Rough figures, taken from calculations and perturbed at random.

The approximate r2SCAN number for the unrelaxed work of adhesion of crystalline TiN on top of a-HfO₂, with 2 interfacial O atoms per nm² (remark: a learned potential made the glass) is 2.7 J/m^2.
In the case of a Mo contact on BP (110) (remark: this method failed a lab check: a barrier's change between two contacts on one III–V crystal; this method failed a lab check: a barrier's change between two nitrides or other such compounds on Si or Ge), the EF − Ev at the interface from approximate r2SCAN with HSE06 band edges is 1.06 eV.
At the approximate HSE06 level, the metastable (+1/0) CTL below the CBM for Ga on Al's site next to interstitial H in wurtzite AlN (P63mc) is 1.7 eV.
Note on Al_{Zr}–Y_{Zr} in monoclinic ordered Hf₀.₅Zr₀.₅O₂ (No. 7, long-range-ordered alloy): pairing energy (neutral pair from neutral constituents, > 0 is attractive) with approximate HSE06 is about 0.86 eV.
The ideal work of separation (W_sep) obtained with approximate r2SCAN+rVV10 for RbAlF₄ (001) grown on 4H SiC (112̄0) is about 0.40 J/m^2.
For an YOBr/BiOCl heterobilayer, the ΔEc (YOBr relative to BiOCl) at the approximate r2SCAN+rVV10 with HSE06 band edges level of theory is 2.55 eV.
For the migration barrier within the (0 0 1) plane of vacancy-mediated C diffusion on the N sublattice in hexagonal aluminium nitride (No. 186, wurtzite, net charge 0), approximate r2SCAN yields about 4.72 eV.
This section concerns Rb₂PtCl₆ (100) with a monoclinic BiVO₄ (010) overlayer, whose ΔEc (BiVO₄ relative to Rb₂PtCl₆) in approximate r2SCAN+rVV10 with HSE06 band edges is -0.61 eV.
Question: For Pm-3m TmAu(111) on P63/mmc V2GaC(0001), what is the ideal work of separation (W_sep) in approximate r2SCAN+rVV10? Answer: 3.38 J/m^2.
The approximate r2SCAN (Ansatz, unrelaxed, spin orbit: False) functional places the ΦBn shift for In for Si in plane 2 (site 3, with 1 Ti, 1 Ge and 3 Si as neighbours) at a contact of amorphous Ti0.50(Si,Ge)0.50 on Si0.5Ge0.5, sample 10 at about 0.23 eV.
Entry for Mg_{Hf}–S_{O} in baddeleyite-type hafnium dioxide: approximate HSE06 pairing energy (neutral pair from neutral constituents, > 0 is attractive) = 3.13 eV.
Property: metastable (+3/+2) CTL below the CBM; system: Al on Si's site next to interstitial C in 4H-SiC (P63mc); approximate HSE06 value: 2.54 eV.
We consider migration of the vanadium interstitial in orthorhombic hafnium dioxide (No. 29, polar orthorhombic, net charge +5), for which the approximate r2SCAN two-dimensional migration barrier ΔEm in the (0 1 0) plane (upper limit) is about 2.86 eV.
We report the approximate r2SCAN (VASP, relaxed, k points: 6) energy change on segregation from the bulk for B substituting for Si in plane 5 (site 1, 4 Si neighbors) at the a-Ti₀.₅₀Si₀.₅₀/Si interface, sample 3 as -0.54 eV.
The approximate r2SCAN number for the relative energy (Si site in the 7th atomic layer of Si vs. main interface site) of GaP on Si(001) with Te incorporated on Si sites at the interface (incorporated dose: 1.69x10^14 at/cm2) is 0.2 eV.
